Rough figures, taken from calculations and perturbed at random

[approximate HSE06] monoclinic hafnia, complex formed by Hf-site Ta and Hf-site Sc: transition level above valence band (0/-1) = 5.15 eV